Pm-3m MgAu(111) on Cc Cu2SiS3(010) by ML-r2SCAN+rVV10 with HSE06 band edges (remark: this method failed a lab check) -> Schottky barrier to the conduction band 1.49 eV